| crystal | symmetry | theory | result |
|---|---|---|---|
| Bi$_{2}$La$_{2}$BaSeO$_{6}$ | P4/mmm, No. 123 | ML-DFT-r2SCAN | elastic constant (C11) 165 GPa |
| SnTaMg | P4/nmm, No. 129 | ML-DFT-r2SCAN | reflectance (633 nm) 48 % |